Within ML-r2SCAN+rVV10 with HSE06 band edges, monolayer SnS on PtTe2 (remark: this method failed a lab check) is found to have an electron barrier of 1.15 eV.
SrEuCdBr6 [Cm] was studied in ML-HSE06, where its predicted band gap equals 2.40 eV.